As vacancy in YB2AsSe3S3 in P1 (in the growth that favours it most) was studied in ML-r2SCAN+rVV10 with HSE06 band edges (remark: further charges may be stable), where its formation energy with Fermi level in mid gap equals 1.3 eV.

Within ML-r2SCAN+rVV10 with HSE06 band edges, interstitial S in Sc3GaS6 in Cmc21 (in the growth that favours it most) (remark: further charges may be stable) is found to have a formation energy with Fermi level in mid gap of 1.3 eV.

Within ML-r2SCAN+rVV10 with HSE06 band edges, a K vacancy defect in KTmSe₂ in R3̄m (in the growth regime where the defect forms most readily) (remark: further charges may be stable) is found to have a formation energy with Fermi level in mid gap of -0.1 eV.

A substitutional Rb impurity at the Ba site in BaWO₄ (barium tungstate) in P2₁/c (in the growth regime where the defect forms most readily) was studied in ML-r2SCAN with HSE06 band edges (remark: further charges may be stable), where its formation energy with Fermi level in mid gap equals 0.3 eV.

Within ML-r2SCAN with HSE06 band edges, a Zn-on-Be antisite defect in Ti₄Be₂ZnFeN₈ in I4̄ (in the growth regime where the defect forms most readily) (remark: further charges may be stable) is found to have a formation energy with Fermi level in mid gap of -0.1 eV.

Within ML-r2SCAN with HSE06 band edges, the Ca self-interstitial in BaSrCaH₂S₂ in I4mm (in the growth regime where the defect forms most readily) (remark: further charges may be stable) is found to have a formation energy with Fermi level in mid gap of 1.4 eV.

Eu on Zn's site in KZn2YTe4 in I-4 was studied in an ML model of the study of a defect (r2SCAN, against HSE06's band edges) (remark: further charges may be stable), where its defect's formation energy in mid-gap, under the growth that favours it equals 1.2 eV.

Within ML-r2SCAN with HSE06 band edges, a substitutional Zr impurity at the La site in La₂(SeO₃)₃ (lanthanum selenite) in Pnma (in the growth regime where the defect forms most readily) (remark: further charges may be stable) is found to have a formation energy with Fermi level in mid gap of 1.9 eV.

Within ML-r2SCAN with HSE06 band edges, a substitutional Mn impurity at the Sc site in MgSc₂Se₄ (magnesium scandium selenide) in Fd3̄m (in the growth regime where the defect forms most readily) (remark: further charges may be stable) is found to have a formation energy with Fermi level in mid gap of 0.4 eV.

Within ML-r2SCAN with HSE06 band edges, a substitutional Mg impurity at the Y site in YSF (yttrium fluorosulfide) in P4/nmm (in the growth regime where the defect forms most readily) (remark: further charges may be stable) is found to have a formation energy with Fermi level in mid gap of 1.3 eV.

Within ML-r2SCAN with HSE06 band edges, Ta on Ca's site in Ca4SnP4 in P42/nmc (in the growth that favours it most) (remark: further charges may be stable) is found to have a formation energy with Fermi level in mid gap of 2.1 eV.

An interstitial P atom in anti-bixbyite magnesium nitride (in the growth regime where the defect forms most readily) was studied in ML-r2SCAN with HSE06 band edges (remark: further charges may be stable), where its formation energy with Fermi level in mid gap equals 3.9 eV.

A substitutional S impurity at the As site in ZnAs₂ (zinc diarsenide) in P4₃2₁2 (in the growth regime where the defect forms most readily) was studied in ML-r2SCAN with HSE06 band edges (remark: further charges may be stable), where its formation energy with Fermi level in mid gap equals 1.6 eV.

Within ML-r2SCAN with HSE06 band edges, C on As's site in AgGa3As2Se2 in P-4m2 (in the growth that favours it most) (remark: further charges may be stable) is found to have a formation energy with Fermi level in mid gap of 2.1 eV.

Within ML-r2SCAN with HSE06 band edges, a substitutional Ti impurity at the Sm site in CsSm(CO₃)₂ in C2/c (in the growth regime where the defect forms most readily) (remark: further charges may be stable) is found to have a formation energy with Fermi level in mid gap of 1.0 eV.

Na on Ga's site in Ga2O3 in C2/m (in the growth that favours it most) was studied in ML-r2SCAN with HSE06 band edges (remark: further charges may be stable), where its formation energy with Fermi level in mid gap equals 3.4 eV.